Estimated by a model fitted to DFT

crystal	symmetry	case	theory	result
wurtzite aluminum nitride	-	Be_i-B_Al pair	surrogate HSE06	Eb ((B_Al–Be_i)²⁺ from B_Al⁰ + Be_i²⁺, energy cost of separating the pair) 1.14 eV
α-alumina	-	Cr_i-Ge_Al pair	estimated HSE06	Eb ((Ge_Al–Cr_i)⁰ from Ge_Al⁻ + Cr_i⁺, energy cost of separating the pair) 1.57 eV
zinc-blende GaAs	F-43m	Hf on Ga's site next to a vacancy of As	ML-estimated HSE06	Eb ((Hf_Ga–V_As)²⁺ from Hf_Ga⁺ + V_As⁺, energy cost of separating the pair) 0.15 eV
2H-molybdenum disulfide	-	Y_Mo-K_Mo pair	ML-estimated HSE06	Eb ((K_Mo–Y_Mo)⁺ from K_Mo⁺ + Y_Mo⁻ + h⁺, energy cost of separating the pair) 1.5 eV
baddeleyite (zirconia)	-	F_i-In_Zr pair	ML-estimated HSE06	Eb ((In_Zr–F_i)²⁻ from In_Zr⁻ + F_i⁻, energy cost of separating the pair) -0.02 eV
orthorhombic hafnium oxide (HfO2)	Pca2_1	Cd_Hf-Al_Hf pair	ML-predicted HSE06	Eb ((Al_Hf–Cd_Hf)⁰ from Al_Hf⁰ + Cd_Hf⁰, energy cost of separating the pair) 1.16 eV
4H-silicon carbide	-	In_Si-B_Si pair	surrogate HSE06	Eb (Fermi level in the middle of the gap, energy cost of separating the pair) -0.32 eV
zinc-blende Si0.5Ge0.5	-	H_i-Pt_Ge pair, ordered alloy structure	surrogate HSE06	Eb ((Pt_Ge–H_i)²⁻ from Pt_Ge⁻ + H_i⁻, energy cost of separating the pair) 0.61 eV